Machine-learning estimates, not calculations

- Hf$_2$Ge(101) on top of Sc$_2$C(0001): surrogate r2SCAN+rVV10 interface separation energy 2.42 J m-2
- CuAu$_3$(111) on top of WC(10$\bar{1}$0): surrogate r2SCAN+rVV10 interface separation energy 2.44 J m-2
- Pm-3m HfRu(100) on P63/mmc Zr(0001): surrogate r2SCAN+rVV10 interface separation energy 5.26 J m-2
- Cr(110) on Sr-ended SrHfO3(010) (orthorhombic perovskite structure): surrogate r2SCAN+rVV10 (remark: this method failed a lab check: a work of adhesion's change between two substrates) work of interfacial separation per unit area 1.38 J m-2
- P21/m Ta2Se3(10-1) on P43212 ZnP2(001): surrogate r2SCAN+rVV10 (remark: this method failed a lab check: work of separation) interface separation energy 0.43 J m-2
- PdHg(101) on top of Co$_2$B(101): surrogate r2SCAN+rVV10 interface separation energy 2.81 J m-2
- IrGe(011) on top of Pd$_2$B(010): surrogate r2SCAN+rVV10 interface separation energy 2.31 J m-2
- F-43m CuBr(110) on Pn-3m Ag2O(110): surrogate r2SCAN+rVV10 interface separation energy 0.62 J m-2
- V$_3$Sb(111) on top of PtSi(100): surrogate r2SCAN+rVV10 interface separation energy 4.3 J m-2
- NiMnSb(100) on top of Zn(0001): surrogate r2SCAN+rVV10 interface separation energy 2.26 J m-2
- RbF(100) on top of Sm$_2$O$_2$Te(103): surrogate r2SCAN+rVV10 interface separation energy 0.54 J m-2
- P63/mmc MoSe2(0001) on Fm-3m AgCl(100): surrogate r2SCAN+rVV10 interface separation energy 0.44 J m-2
- Nb(110) on top of Xe(100): surrogate r2SCAN+rVV10 (remark: this method failed a lab check: work of separation) interface separation energy 0.19 J m-2
- HgF$_2$(111) on top of AgCd$_2$GaS$_4$(010): surrogate r2SCAN+rVV10 interface separation energy 1.13 J m-2
- Cu$_3$TaS$_4$(100) on top of FeS$_2$(100): surrogate r2SCAN+rVV10 interface separation energy 0.98 J m-2
- Pm-3m TbHg(110) on P63/mmc Ru(10-11): surrogate r2SCAN+rVV10 interface separation energy 3.68 J m-2
- Cu(110) on top of Ti$_2$C(110): surrogate r2SCAN+rVV10 interface separation energy 4.06 J m-2
- Pd$_3$B(010) on top of CuAl$_2$(110): surrogate r2SCAN+rVV10 interface separation energy 3.59 J m-2
- SrHBr(001) on top of LiZnP(110): surrogate r2SCAN+rVV10 interface separation energy 0.23 J m-2
- TiGe$_2$(010) on top of KF(100): surrogate r2SCAN+rVV10 (remark: this method failed a lab check: work of separation) interface separation energy 0.34 J m-2
- Sr(001) on SnO2(100) (rutile structure): surrogate r2SCAN+rVV10 (remark: this method failed a lab check: a work of adhesion's change between two substrates) work of interfacial separation per unit area 2.29 J m-2
- Co(0001)/LaGaO$_3$(120) stack: surrogate r2SCAN+rVV10 (remark: this method failed a lab check: a work of adhesion's change between two substrates) work of interfacial separation per unit area 1.4 J m-2
- R-3m Bi(01-15) on P4/mmm FePd(101): surrogate r2SCAN+rVV10 interface separation energy 1.77 J m-2
- Ba$_3$MgNb$_2$O$_9$(01$\bar{1}$1) on top of tetragonal BaTiO$_3$(100): surrogate r2SCAN+rVV10 interface separation energy 2.86 J m-2
- P21/m MoTe2(001) on Pm-3m RuAl(100): surrogate r2SCAN+rVV10 interface separation energy 2.25 J m-2
- hexagonal CdS(11$\bar{2}$0) on top of AlAs(110): surrogate r2SCAN+rVV10 interface separation energy 0.76 J m-2
- Cu$_3$VSe$_4$(100) on top of BaTe$_3$(001): surrogate r2SCAN+rVV10 interface separation energy 0.53 J m-2
- Cu$_2$GeTe$_3$(121) on top of NiAl(111): surrogate r2SCAN+rVV10 interface separation energy 2.18 J m-2
- Ta$_2$N(10$\bar{1}$0) on top of Zn(0001): surrogate r2SCAN+rVV10 interface separation energy 2.68 J m-2
- CuAl$_2$(101) on top of tetragonal BaTiO$_3$(100): surrogate r2SCAN+rVV10 (remark: this method failed a lab check: work of separation) interface separation energy 1.49 J m-2
- Ru(0001) on top of MoGe$_2$(001): surrogate r2SCAN+rVV10 interface separation energy 4.23 J m-2
- Al(100) on top of K$_3$As(0001): surrogate r2SCAN+rVV10 (remark: this method failed a lab check: work of separation) interface separation energy 0.52 J m-2